Surrogate-model predictions

{"compound": "Cmcm ZrSi2(001) on P-31c Ti3O(10-11)", "method": "ML-predicted r²SCAN+rVV10", "work of separation [J/m²]": 3.28}
{"compound": "tetragonal NiSi3P4(100) covered by tetragonal TiAl3(001)", "method": "ML-predicted r²SCAN+rVV10", "remark": "this method failed a lab check: work of separation", "work of separation [J/m²]": 2.68}
{"compound": "I41md TaAs(001) on I-4 Cu2ZnSnS4(001)", "method": "ML-predicted r²SCAN+rVV10", "remark": "this method failed a lab check: work of separation", "work of separation [J/m²]": 3.25}
{"compound": "hexagonal LaSeF(10-12) covered by tetragonal Sr2TiO4(110)", "method": "ML-predicted r²SCAN+rVV10", "work of separation [J/m²]": 1.16}
{"compound": "cubic RuAl(110) covered by tetragonal YSi2(103)", "method": "ML-predicted r²SCAN+rVV10", "work of separation [J/m²]": 3.31}
{"compound": "orthorhombic ZnSiN2(100) covered by orthorhombic CaTi2O4(010)", "method": "ML-predicted r²SCAN+rVV10", "remark": "this method failed a lab check: work of separation", "work of separation [J/m²]": 2.45}
{"compound": "cubic VN(100) covered by cubic MgPd(110)", "method": "ML-predicted r²SCAN+rVV10", "work of separation [J/m²]": 1.61}
{"compound": "P-62m TaN(10-11) on P63/mcm Ta5N6(10-10)", "method": "ML-predicted r²SCAN+rVV10", "work of separation [J/m²]": 3.9}
{"compound": "cubic CaSe(100) covered by cubic KBr(100)", "method": "ML-predicted r²SCAN+rVV10", "work of separation [J/m²]": 0.23}
{"compound": "La(111)/BaO-terminated BaZrO3(001) (cubic perovskite structure) interface", "method": "ML-predicted r²SCAN+rVV10", "remark": "this method failed a lab check: a work of adhesion's change between two substrates", "work of separation [J/m²]": 1.09}
{"compound": "tetragonal Cu2ZnSiTe4(103) covered by tetragonal Ti2N(111)", "method": "ML-predicted r²SCAN+rVV10", "remark": "this method failed a lab check: work of separation", "work of separation [J/m²]": 2.34}
{"compound": "CrB-type NiB(010) covered by 1T'-MoTe2(001)", "method": "ML-predicted r²SCAN+rVV10", "work of separation [J/m²]": 0.82}